Calculated results with some random noise added

wurtzite AlN, S_N-Zr_Al complex by approximate HSE06 → 0/-1 level below the conduction band minimum 0.34 eV
monoclinic HfO2, substitutional W on the Hf sublattice by approximate HSE06 (remark: some electrons of W_Hf(-3) may be the host's own) → transition level below conduction band (-1/-3) 0.18 eV